Output of a DFT surrogate for possibly hypothetical materials

| formula | space group | system | functional | remark | result |
|---|---|---|---|---|---|
| GaAs0.5625Sb0.4375/In0.0625Ga0.9375P interface, (001) orientation, at the in-plane lattice constant of GaAs | - | - | ML-HSE06 + spin-orbit coupling | this method failed a lab check | conduction-band edge of the second layer above that of the first layer -0.07 eV |
| BiInO3 | R3c | - | ML-r2SCANh | - | static ε_r 29.9 |
| Na6MnF8 | Fm-3m | (211) surface | ML-r2SCAN+U | - | surface energy σ 0.62 J/m^2 |
| Tl3Ga3Hg2W2Se10 | I-4m2 | - | ML-r2SCAN+rVV10 | - | hole effective mass 1.33 m_0 |
| YSe on InGaP2(001) | - | - | ML-r2SCAN with HSE06 band edges | this method failed a lab check | n-type barrier height 0.86 eV |
| LaTi2Pd2 | C2/m | (100) face | ML-r2SCAN meta-GGA | - | surface energy σ 1.25 J/m^2 |
| NbPt4Al3 | R3 | (10-11) face | ML-RPBE | - | E_ads(O) from RPBE -0.97 eV |
| amorphous aluminum boron silicon titanium oxide (Al0.35B0.31Si0.17Ti0.17O1.67) | - | - | ML-r2SCAN meta-GGA | a learned potential made the glass | ε(0) 6.89 |
| TaW17TcS35 | Cm | - | ML-r2SCAN meta-GGA | - | r2SCAN high-frequency relative permittivity 11.3 |
| monolayer MoS2 on NiAl(110) | - | - | ML-r2SCAN+rVV10 with HSE06 band edges | this method failed a lab check | n-type barrier height 0.61 eV |
| HfGeBi | P4/nmm | - | ML-PBEsol + spin-orbit coupling | - | bulk resistivity at room temperature 22.0 micro-ohm cm |
| rhombohedral NaTmS2(0001) grown on cubic Cu3TaSe4(110) | - | - | ML-r2SCAN+rVV10 | this method failed a lab check | work of separation W_sep 0.80 J/m^2 |
| BaSc2PdO5 | P4/mbm | - | ML-r2SCAN meta-GGA | - | bulk elastic modulus 156 GPa |
| GaAs0.875P0.125/Al0.1875Ga0.8125As0.9375Sb0.0625 interface, (110) orientation, at the in-plane lattice constant of InP | - | - | ML-HSE06 + spin-orbit coupling | this method failed a lab check | valence-band edge of the first layer above that of the second layer 0.02 eV |
| Ge(111) contacted by PtBi2 | - | - | ML-r2SCAN with HSE06 band edges | this method failed a lab check | n-type barrier height 0.68 eV |
| SrOsSn2 | F-43m | - | ML-r2SCAN meta-GGA | - | bulk elastic modulus 77 GPa |